Estimated by a model fitted to DFT

crystal & space group & system & functional & remark & result \\
\hline
HfZrO4 & Pc & migration of interstitial Cu, ordered ferroelectric, charge -1 & ML-estimated r2SCAN & - & migration barrier 0.91 eV \\
β-Ga2O3 & - & substitutional Cu on the Ga site directly beside the Ti-on-Ga substitution & ML-HSE06 & shallow levels aren't counted & E(+1/0) − E_VBM 1.32 eV \\
wurtzite ZnO & - & nearest-neighbor pair of a Zn_i interstitial and a vacant O site & ML-HSE06 & - & fixed-charge binding energy for v_O(0) + Zn_i(+2) → v_O–Zn_i(+2) 0.85 eV \\
cubic Sc2O3 & Ia-3 & complex of P replacing an O atom and Ta in place of one Sc atom & surrogate HSE06 & shallow levels aren't counted & +7/+5 ionization level above the VBM 1.74 eV \\
rutile TiO2 & - & nitrogen atom occupying an oxygen site beside calcium on the titanium site & surrogate HSE06 & shallow levels aren't counted & +3/+2 level relative to the VBM 1.6 eV \\
ZrO2 & - & Pt interstitial, q = 0, tetragonal & surrogate r2SCAN & - & migration barrier 1.52 eV \\
rutile GeO2 & - & In occupying one Ge site adjacent to interstitial Ni & ML-HSE06 & - & binding energy of the -1 complex 0.27 eV \\
α-Al2O3 & R-3c & 1NN complex of Cl at an interstitial site with one Ga atom in place of a host Al atom & ML-predicted HSE06 & shallow levels aren't counted & E(0/-1) − E_VBM 4.43 eV \\
alpha-quartz SiO2 & P3221 & first-neighbour pair formed by Cu at an interstitial site and Be at an interstitial site & ML-HSE06 & shallow levels aren't counted & +4/+3 ionization level above the VBM 0.5 eV \\
3C-SiC & - & B at a C site paired with Sc at a C site & ML-HSE06 & shallow levels aren't counted & position of the 0/-1 level above the VBM 1.7 eV \\
AlAs & F-43m & vacancy-mediated C diffusion, zinc-blende, on As's site, paired with a vacancy of As, charge -2 & estimated HSE06 & - & diffusion barrier 2.62 eV \\
hexagonal La2O3 & - & N on O's site next to Sn on La's site & estimated HSE06 & shallow levels aren't counted & transition level above valence band (+5/+4) 1.49 eV \\
monoclinic HfO2 & - & Be on Hf's site next to interstitial Be & estimated HSE06 & - & energy released by the reaction Be_Hf(0) + Be_i(+2) → Be_Hf–Be_i(+2) 1.35 eV \\
zinc-blende GaP & - & Nb on the Ga site paired with a vacancy on the Ga site & ML-predicted HSE06 & - & binding energy (positive if they attract) (Nb_Ga(0) + v_Ga(-3) → Nb_Ga–v_Ga(-3)) 0.28 eV \\
silicon & - & As_Si-Fe_i complex & ML-predicted HSE06 & - & neutral-state association energy 0.09 eV \\
wurtzite GaN & - & P_N-Y_Ga pair & estimated HSE06 & - & binding energy evaluated at the valence band's top 0.24 eV \\